Machine-learning estimates, not calculations

| Formula | Case | Functional | Result |
|---|---|---|---|
| 4H-SiC | complex of beryllium on the carbon site and a copper atom occupying a carbon site | ML-HSE06 | binding energy of the 0 complex 2 eV |
| monoclinic HfO2 | single Cu interstitial paired with a vacancy on the Hf sublattice at nearest-neighbour distance | ML-HSE06 | binding energy when E_F lies at the conduction band's bottom 1.54 eV |